Calculated results with some random noise added

[approximate HSE06] monoclinic HfO₂, Ba–Ba complex (Ba(Hf)–Ba(Hf)) (remark: a lower state of Ba_Hf–Ba_Hf(+1) may be missing): trap depth E_c − E_t (0/+) = 5.03 eV
[approximate HSE06] ordered Hf₀.₅Zr₀.₅O₂ (space group No. 7), zirconium–oxygen divacancy (V(Zr)–V(O)), alloy in an ordered configuration (remark: v_O–v_Zr(-6) may not be converged; v_Zr can rearrange into a lower defect): E_b (V(O)²⁻ + V(Zr)⁴⁻ -> (V(O)–V(Zr))⁶⁻, positive = bound) = -0.51 eV
[approximate HSE06] wurtzite GaN (space group P63mc), vacancy of Ga next to a vacancy of N: E_b (V(Ga)³⁻ + V(N)⁺ -> (V(Ga)–V(N))²⁻, positive = bound) = 3.23 eV
[approximate HSE06] 4H-SiC (space group No. 186), N–C complex (Nᵢ–C(Si)) (remark: C_Si–N_i(0) can rearrange into a lower defect; C_Si–N_i can rearrange into a lower defect; N_i can rearrange into a lower defect): E_b (Fermi energy at mid-gap, positive = bound) = 2.02 eV
[approximate HSE06] sapphire (Al₂O₃), Ca–Ca complex (Ca(Al)–Ca(Al)): E_b (Ca(Al)⁻ + Ca(Al)⁻ -> (Ca(Al)–Ca(Al))²⁻, positive = bound) = -0.72 eV
[approximate HSE06] GeO2 (space group P42/mnm), vanadium migration by the interstitial mechanism, rutile, charge +2, unpaired electrons: 3: barrier to migration in the [0 0 1] direction = 1.53 eV
[approximate HSE06] monoclinic Ga₂O₃, O–Ge complex (Oᵢ–Ge(Ga)): E_b (Ge(Ga)⁺ + Oᵢ⁰ -> (Ge(Ga)–Oᵢ)⁺, positive = bound) = 0.49 eV
[approximate r2SCAN] zinc-blende BN (space group No. 216), B-vacancy-assisted migration of B-site La, q=-3: 3D migration barrier = 5.45 eV
[approximate HSE06] zinc-blende GaAs (space group F-43m), Si on As's site next to Si on As's site: E_b (neutral pair from neutral constituents, positive = bound) = -0.24 eV
[approximate HSE06] antiferrodistortive SrTiO₃, Na–Mg complex (Na(Sr)–Mg(Ti)) (remark: sensitive to the host's soft mode; the perfect host can distort, which the reference lacks; the host may rearrange around Mg_Ti–Na_Sr(0); the host may rearrange around Mg_Ti(0)): E_b (Fermi level at the host's own trapped hole's level, positive = bound) = 0.57 eV